Estimated by a model fitted to DFT

Calculations on P-62m Pt2Ge(10-11)/Pmmn Cu3Sn(100) with ML-estimated r2SCAN+rVV10 yield a work of separation of 2.51 J/m².
With ML-estimated r2SCAN+rVV10, we obtain for Fm-3m NbN(100) on P63/mmc Ti2AlN(0001) a work of separation of 4.11 J/m².
Calculations on Pmn21 Cu2ZnSiS4(010) on Fm-3m Rb2PtCl6(111) with ML-estimated r2SCAN+rVV10 yield a work of separation of 0.39 J/m².
Calculations on Rh(111) on top of PbWO4(001) with ML-estimated r2SCAN+rVV10 (remark: this method failed a lab check: a work of adhesion's change between two substrates) yield a work of separation of 0.99 J/m².
With ML-estimated r2SCAN+rVV10, we obtain for Fd-3m SrPd2(100)/F-43m GaP(110) (remark: this method failed a lab check: work of separation) a work of separation of 1.79 J/m².
With ML-estimated r2SCAN+rVV10, we obtain for P63/mmc Ta2AlC(0001)/Fd-3m LaPt2(111) a work of separation of 3.75 J/m².
Calculations on F-43m ZnTe(110)/I4/m Ba2CaWO6(001) with ML-estimated r2SCAN+rVV10 yield a work of separation of 0.54 J/m².
Calculations on Pnma Co2Si(001)/C2/c SnNb2O6(100) with ML-estimated r2SCAN+rVV10 (remark: this method failed a lab check: work of separation) yield a work of separation of 1 J/m².